Formula; Theory; Remark; Conduction band offset (insulator minus the semiconductor) [eV]
amorphous Al0.9Nb0.1O1.6/SiGe3; ML-r2SCAN with hybrid band edges; "a learned potential made the glass; this method failed a lab check"; 2.01
amorphous Y0.7Nd0.3O1.5/GaN; ML-r2SCAN with hybrid band edges; "a learned potential made the glass; this method failed a lab check; 4f levels left out"; 1.38
amorphous Al0.7Ta0.3O1.8/InGaAs2; ML-r2SCAN with hybrid band edges; "a learned potential made the glass; this method failed a lab check"; 2.81
amorphous Y0.6La0.4O1.5 on monolayer WS2; ML-r2SCAN with hybrid band edges; "a learned potential made the glass; this method failed a lab check"; 3.32
amorphous Ti0.9Ho0.1O1.95/GaN; ML-r2SCAN with hybrid band edges; "a learned potential made the glass; this method failed a lab check; 4f levels left out"; 0.65
amorphous In0.9Si0.1O1.55/Ge; ML-r2SCAN with hybrid band edges; "a learned potential made the glass; this method failed a lab check"; -0.49
amorphous Hf0.9In0.1O1.95/AlGaAs2; ML-r2SCAN with hybrid band edges; "a learned potential made the glass; this method failed a lab check"; 0.90
amorphous Y0.9Nb0.1O1.6/GaN; ML-r2SCAN with hybrid band edges; "a learned potential made the glass; this method failed a lab check"; 1.35
amorphous Al0.5Hf0.5O1.07N0.46/SiGe3; ML-r2SCAN with hybrid band edges; "a learned potential made the glass; this method failed a lab check"; 1.87
amorphous Lu0.7Ti0.3O1.65 on GaN; ML-r2SCAN with hybrid band edges; "a learned potential made the glass; this method failed a lab check"; 1.30
amorphous Ba0.9Pr0.1O1.05/4H-SiC; ML-r2SCAN with hybrid band edges; "a learned potential made the glass; this method failed a lab check; 4f levels left out"; -0.55
amorphous Mg0.7Al0.3O1.15/4H-SiC; ML-r2SCAN with hybrid band edges; "a learned potential made the glass; this method failed a lab check"; 0.28
amorphous SrO/Ga2AsP; ML-r2SCAN with hybrid band edges; "a learned potential made the glass; this method failed a lab check"; 0.66
amorphous Mg0.6La0.4O1.2/GaP; ML-r2SCAN with hybrid band edges; "a learned potential made the glass; this method failed a lab check"; 1.27
amorphous BeN0.26O0.61/WSe2 monolayer; ML-r2SCAN with hybrid band edges; "a learned potential made the glass; this method failed a lab check"; 2.98
amorphous Ho0.9Y0.1O1.5/Si; ML-r2SCAN with hybrid band edges; "a learned potential made the glass; this method failed a lab check; 4f levels left out"; 1.52
amorphous Ta0.7Sc0.3O2.2/GaN; ML-r2SCAN with hybrid band edges; "a learned potential made the glass; this method failed a lab check"; 1.51
amorphous Pr0.6Hf0.4O1.7/Ge; ML-r2SCAN with hybrid band edges; "a learned potential made the glass; this method failed a lab check; 4f levels left out"; 2.77
amorphous Ga0.5Si0.5N1.17/4H-SiC; ML-r2SCAN with hybrid band edges; "a learned potential made the glass; this method failed a lab check"; 0.30
amorphous B0.6P0.4Se1.9/WSe2 monolayer; ML-r2SCAN with hybrid band edges; "a learned potential made the glass; this method failed a lab check"; 0.88
amorphous La0.7P0.3O1.8 on GaN; ML-r2SCAN with hybrid band edges; "a learned potential made the glass; this method failed a lab check"; 2.68
amorphous P0.5Sc0.5O1.71N0.19/MoS2 monolayer; ML-r2SCAN with hybrid band edges; "a learned potential made the glass; this method failed a lab check"; 2.71
amorphous Zn0.9In0.1O1.05 on monolayer MoS2; ML-r2SCAN with hybrid band edges; "a learned potential made the glass; this method failed a lab check"; 0.21
amorphous In0.8P0.2O1.7 on monolayer WS2; ML-r2SCAN with hybrid band edges; "a learned potential made the glass; this method failed a lab check"; -0.73
amorphous Si0.7Al0.3O1.85/InGaAs2; ML-r2SCAN with hybrid band edges; "a learned potential made the glass; this method failed a lab check"; 4.51
amorphous Zr0.7Ho0.3O1.85/4H-SiC; ML-r2SCAN with hybrid band edges; "a learned potential made the glass; this method failed a lab check; 4f levels left out"; 0.29
amorphous Al0.5Y0.5O1.09N0.27 on GaN; ML-r2SCAN with hybrid band edges; "a learned potential made the glass; this method failed a lab check"; 1.56
amorphous B0.7Ge0.3O1.65/GaN; ML-r2SCAN with hybrid band edges; "a learned potential made the glass; this method failed a lab check"; 3.12
amorphous Al0.9Zn0.1O1.45/MoTe2 monolayer; ML-r2SCAN with hybrid band edges; "a learned potential made the glass; this method failed a lab check"; 1.34
amorphous Si0.8La0.2O1.9/GaN; ML-r2SCAN with hybrid band edges; "a learned potential made the glass; this method failed a lab check"; 3.59
amorphous HfZnO3 on Ge7Sn; ML-r2SCAN with hybrid band edges; "a learned potential made the glass; this method failed a lab check"; 2.28
amorphous Ga0.6Ba0.4O1.11N0.12 on GaN; ML-r2SCAN with hybrid band edges; "a learned potential made the glass; this method failed a lab check"; 0.95